## Al$_7$Ba$_8$Cu$_8$Ir$_8$Y [I4mm]
ML-r2SCAN results
heat of formation: -0.45 eV/atom

## Gd24Al7AcS48 [Cm]
ML-r2SCAN results
heat of formation: -2.14 eV/atom

## Zr3Hf11C13 [R-3m]
ML-r2SCAN results
heat of formation: -1.08 eV/atom

## scandium ruthenium phosphide Sc$_5$Ru$_{19}$P$_{12}$ [P-62m]
ML-r2SCAN results
heat of formation: -0.90 eV/atom